Estimated by a model fitted to DFT

Task: estimate the ML-predicted r²SCAN+rVV10 result for Cr(100) on NbTe4(100).
Answer: work of separation 1.8 J/m²

Q: What does ML-predicted r²SCAN+rVV10 give for Pm-3m ScAl3(111) on Pnnm FeSe2(001) (remark: this method failed a lab check: work of separation)?
A: The work of separation is 2.1 J/m².